Estimated by a model fitted to DFT

Calculations on O migration by the interstitial mechanism in SiC [F-43m] (3C, charge +2) with ML-estimated r2SCAN yield a migration barrier of 3.47 eV.
With ML-HSE06, we obtain for the (N(O) + Fe(i)) complex in disilicon dinitride oxide (Si2N2O) [Cmc2_1] (remark: shallow levels aren't counted) a (0/-) charge transition level below the CBM of 2 eV.
Calculations on the (As(O) + Se(O)) complex in rutile tin dioxide with estimated HSE06 yield a binding energy Eb ((As(O)-Se(O))^{×} formed from As(O)^{×} + Se(O)^{×}, energy cost of separating the pair) of 0.63 eV.
With ML-estimated HSE06, we obtain for a pair made of a Ca dopant on a Ga site and an interstitial vanadium atom in wurtzite gallium nitride [P6_3mc] (remark: shallow levels aren't counted) a (+/0) charge transition level above the VBM of 2.61 eV.
Calculations on As on Ge's site next to Sr on Ge's site in α-quartz GeO2 [P3121] with ML-predicted HSE06 (remark: shallow levels aren't counted) yield a (2+/+) charge transition level above the VBM of 0.64 eV.
With ML-predicted HSE06, we obtain for Sn on Zr's site next to interstitial F in monoclinic ZrO2 [P21/c] a binding energy Eb ((Sn(Zr)-F(i))′′′ formed from Sn(Zr)′′ + F(i)′, energy cost of separating the pair) of 0.04 eV.
With estimated HSE06, we obtain for the (Be(Zn) + Ca(Zn)) complex in zincite (zinc oxide) a binding energy Eb (n-type limit, EF = Ec, energy cost of separating the pair) of 0.18 eV.
With surrogate HSE06, we obtain for the (Re(Al) + S(N)) complex in w-aluminum nitride (remark: shallow levels aren't counted) a (+/0) charge transition level above the VBM of 3.77 eV.
Calculations on the (W(Hf) + W(Hf)) complex in monoclinic hafnium oxide [P2_1/c] with ML-estimated HSE06 yield a binding energy Eb ((W(Hf)-W(Hf))^{×} formed from W(Hf)^{×} + W(Hf)^{×}, energy cost of separating the pair) of 0.17 eV.
With estimated HSE06, we obtain for Be on Al's site next to interstitial Cu in alpha-Al2O3 [R-3c] a binding energy Eb ((Be(Al)-Cu(i))^{••} formed from Be(Al)^{×} + Cu(i)^{••}, energy cost of separating the pair) of 1.74 eV.
Calculations on the (Sc(B) + Fe(i)) complex in boron nitride (BN) [F-43m] with ML-predicted HSE06 (remark: shallow levels aren't counted) yield a (+/0) charge transition level above the VBM of 3.9 eV.
With ML-predicted HSE06, we obtain for Re on Ga's site next to Si on Ga's site in zinc-blende GaAs [F-43m] (remark: shallow levels aren't counted) a (+/0) charge transition level above the VBM of 0.99 eV.
Calculations on the (H(i) + Li(i)) complex in α-quartz silica with ML-HSE06 (remark: shallow levels aren't counted) yield a (2+/0) charge transition level above the VBM of 3.59 eV.
Calculations on Sb(i) migration in β-gallium oxide (q = -1) with ML-predicted r2SCAN yield a migration barrier of 0.47 eV.
Calculations on a pair made of a Si vacancy and an interstitial vanadium atom in hafnium silicate (HfSiO4) [I4_1/amd] with estimated HSE06 (remark: shallow levels aren't counted) yield a (+/-) charge transition level above the VBM of 2.73 eV.